Properties predicted by machine learning for known or invented materials (not first-principles results).

Ga2Te in No. 42
functional: ML-PBEsol+SOC
resistivity at 300 K: 37 μΩ cm

La7Al2Co2Mo in C222
functional: ML-DFT (PBEsol)
resistivity at 300 K: 162 μΩ cm

MoPtSi in Pnma
functional: ML-DFT (r2SCAN)
resistivity at 300 K: 64 μΩ cm

YNiSi4Ge2 in No. 166
functional: ML-DFT (r2SCAN)
resistivity at 300 K: 24 μΩ cm

Fe5SiN6 in No. 5
functional: ML-DFT (r2SCAN)
resistivity at 300 K: 88 μΩ cm

Mg4Mn3Ga3 in No. 51
functional: ML-DFT (r2SCAN)
resistivity at 300 K: 59 μΩ cm

Al5S6 in No. 12
functional: ML-DFT (r2SCAN)
resistivity at 300 K: 43 μΩ cm

Zr3NbRu4 in No. 47
functional: ML-DFT (r2SCAN)
resistivity at 300 K: 18 μΩ cm

Tb3MnAl3B8 in No. 31
functional: ML-DFT (r2SCAN)
resistivity at 300 K: 41 μΩ cm

TiVSi4Ni5 in No. 164
functional: ML-DFT (r2SCAN)
resistivity at 300 K: 53 μΩ cm

SrNiC in No. 131
functional: ML-DFT (r2SCAN)
resistivity at 300 K: 14 μΩ cm

YNbSi in No. 63
functional: ML-DFT (PBEsol)
resistivity at 300 K: 33 μΩ cm